Surrogate-model predictions

zinc-blende GaP [F-43m], S on P's site next to Sc on Ga's site by ML-DFT-HSE06 => binding energy (positive if they attract) (S_P(+1) + Sc_Ga(0) → S_P–Sc_Ga(+1)) 0.24 eV
aluminium nitride (AlN), Sn incorporated on the Al sublattice next to Sc incorporated on the Al sublattice (Sn_Al–Sc_Al) by ML-estimated DFT-HSE06 (remark: shallow levels aren't counted) => transition level above valence band (+1/-1) 4.36 eV
zinc-blende GaAs [F-43m], O on As's site next to Ti on Ga's site by estimated DFT-HSE06 (remark: shallow levels aren't counted) => transition level above valence band (+2/+1) 0.19 eV
rocksalt tantalum(IV) carbide, Na–vacancy pair moving on the Ta sublattice by surrogate DFT-r2SCAN => migration barrier 4.81 eV